Estimated by a model fitted to DFT

baddeleyite-type HfO2, Co-O pair (Co_{i}–O_{i}) by estimated HSE (remark: shallow levels aren't counted) → transition level above valence band (0/-1) 3.4 eV
3C-SiC (F-43m), Au-F pair (Au_{Si}–F_{i}) by ML-estimated HSE (remark: shallow levels aren't counted) → transition level above valence band (+1/0) 0.31 eV
alpha-Al2O3, Si-C pair (Si_{Al}–C_{i}) by ML-predicted HSE (remark: shallow levels aren't counted) → transition level above valence band (+5/+3) 1.52 eV
monoclinic ordered Hf0.5Zr0.5O2 (Pc), Na-Sr pair (Na_{Hf}–Sr_{Zr}), ordered alloy by estimated HSE (remark: shallow levels aren't counted) → transition level above valence band (-1/-3) 1.58 eV
magnesium oxide (MgO), Ag-Li pair (Ag_{Mg}–Li_{Mg}) by estimated HSE (remark: shallow levels aren't counted) → transition level above valence band (+1/0) 0.17 eV
alpha-quartz SiO2, As-Hf pair (As_{Si}–Hf_{Si}) by ML-predicted HSE (remark: shallow levels aren't counted) → transition level above valence band (+1/-1) 4.12 eV